Machine-learning estimates, not calculations

| compound | theory | remark | interface separation energy [J/m²] |
|---|---|---|---|
| Fd-3m Pd13Te3(100)/Cmce KO(010) stack | ML-estimated r2SCAN+rVV10 | this method failed a lab check: work of separation | 0.9 |